Y16ScC2Se11S6 (P2/m), (11-2) surface by ML-r²SCAN+rVV10 => surface energy 0.8 J/m2
Sr2Au3ZnGe4 (P42/mcm), (110) surface by ML-r2SCAN meta-GGA => surface energy 0.8 J/m2